Estimates for ideal, clean interfaces

Formula	Functional	Remark	Work of separation [J/m²]
Ni3B (010)/Se (10-10) stack	surrogate r2SCAN+rVV10	this method failed a lab check: work of separation	3.41
NiSb (10-10)/Rb2Te (111) stack	surrogate r2SCAN+rVV10	this method failed a lab check: work of separation	0.39
Pm-3m Ni3Si(100) on P42/nmc HfO2(001)	surrogate r2SCAN+rVV10	this method failed a lab check: work of separation	1.98
PdSb2 (110)/Ir (110) stack	surrogate r2SCAN+rVV10	-	3.89
Ta2AlC (0001)/NbSi2 (0001) stack	surrogate r2SCAN+rVV10	-	5.15
SrZn2P2 (0001)/Ta3N5 (001) stack	surrogate r2SCAN+rVV10	-	1.41
BeO (10-10)/TlBiS2 (10-14) stack	surrogate r2SCAN+rVV10	-	0.81
I4/mmm MoSi2(001) on Pm-3m SmRh(100)	surrogate r2SCAN+rVV10	-	4.68